Surrogate-model predictions

crystal & system & method & migration barrier [eV] \\
\hline
polar orthorhombic hafnium oxide & Seᵢ diffusion, charge state +2 & ML-DFT-HSE06 & 1.48 \\
3C-silicon carbide & diffusion of Si-site S via Si vacancies, charge state +2 & surrogate DFT-r2SCAN & 6.28 \\
corundum alumina & diffusion of Al-site Ta via Al vacancies, charge state -3 & ML-predicted DFT-r2SCAN & 2.72 \\